Neither calculated nor measured, every value below is a machine-learned model's estimate of what the named method would find. Some random noise has been added.

Surrogate HSE06 | the Se_Si–H_i complex in silicon | binding energy of the complex (> 0 is attractive) for neutral pair from neutral constituents | 1.2 eV
Within the surrogate r2SCAN approximation, the segregation energy per dopant atom for tin on the Ge sublattice at an interface site in the platinum/germanium (111) stack (remark: an idealized interface) takes the value -0.40 eV.
The short answer is that the surrogate r2SCAN segregation energy (best interface site versus semiconductor bulk, negative values favour pile-up) for one arsenic atom in place of a host Ge atom at the plane of contact between rhenium and germanium (110) (remark: an idealized interface) is about -1.3 eV.
The binding energy E<sub>b</sub> for neutral defects (> 0 is attractive) that surrogate HSE06 assigns to the Pd<sub>Ge</sub>–Cu<sub>i</sub> center in α-Ge is about 1.8 eV.
[surrogate HSE06] The vacancy-dopant cluster binding energy (amount by which the neutral cluster lies below all its isolated neutral parts) for a vacant site bordered by two Ga and two Zn in substitutional positions in diamond-cubic Ge (Fd-3m) is 2.9 eV.
The best-site segregation energy for Ti3Pt5 on silicon (110) with one zinc atom in an interstitial position at the interface (remark: an idealized interface), according to surrogate r2SCAN, is about -1.9 eV.
With exchange and correlation described by surrogate r2SCAN, the minimum segregation energy (interface minus semiconductor interior, at the most favourable site) for gallium at a site normally held by Si at the Hf0.7Ga0.3O1.85/SiGe3 (001) interface (remark: an idealized interface; a learned potential made the glass) is about 0.0 eV.
Entry for Al_Si-O_Si in diamond cubic Si: surrogate HSE06 binding energy of the complex (neutral defects, positive = bound) = 1.6 eV.
Within surrogate HSE06, the binding energy E_b for neutral pair from neutral constituents (> 0 is attractive) for Ga on Ge's site next to O on Si's site in zinc-blende SiGe (F-43m, an ordered alloy) comes to about 1.3 eV.
For a system consisting of Ba on Ge's site next to C on Ge's site in diamond-cubic Ge (Fd-3m), the surrogate HSE06 binding energy (positive if they attract) (between neutral defects) is 0.9 eV.
Our surrogate HSE06 estimate of the pair binding energy (positive means attraction) for neutral defects for a nitrogen–sodium defect pair (N_i–Na_Ge) in zinc-blende Si0.5Ge0.5 (an ordered alloy) is 2.89 eV.
The work of separation (relaxed separated slabs minus the joined interface, per unit area, with the impurity on its preferred side) obtained with surrogate r2SCAN+rVV10 for tungsten (110) on Sr-terminated SrVO3 (001) with oxygen at 11.4 atoms per nm² between them (remark: this method has passed no lab check, and failed one on pairs that react) is 1.4 J m⁻².
Surrogate HSE06 binding energy E_b for neutral defects (positive = bound) for the Na_{i}-Pd_{i} complex in anatase (TiO2): 0.8 eV.
System: the nitrogen–titanium complex (N_C–Ti_C) in C (Fd-3m); functional: surrogate HSE06; E_bind (neutral pair from neutral constituents, energy released on pairing): 2.7 eV.
Note on substitutional sulfur at the plane of contact between thallium (hcp) and germanium (100) (remark: an idealized interface): dopant segregation energy (best interface site relative to the semiconductor interior, negative if the interface is preferred) with surrogate r2SCAN is about -2.94 eV.
For an interstitial carbon atom at an interface site in the nickel monosilicide (MnP type)/germanium (100) stack (remark: an idealized interface), the surrogate r2SCAN interfacial segregation energy is -1.9 eV.
